ML-r2SCAN gives AgNbO3 (C2/m) a Young's modulus (Y) of 56 GPa.
ML-r2SCAN with spin–orbit coupling gives monoclinic As₂HgSiTe₂Zn₂ (C2) an energy separation of the spin-split conduction bands of 0.3 meV.
ML-r2SCAN predicts that tetragonal F₂Hf₄HoIn₂Sc (P4̄m2) has a reflectance at 450 nm of 48.4 %.
ML-r2SCAN predicts that hexagonal AuCa₂ (P6/mmm) has a lowest plasmon energy ħω_pl of 4.2 eV.